Estimates for ideal, clean interfaces

compound  functional  ideal work of separation [J/m^2]
ZrSi(010) covered by Y₂C₃(100)  estimated r2SCAN+rVV10  1.84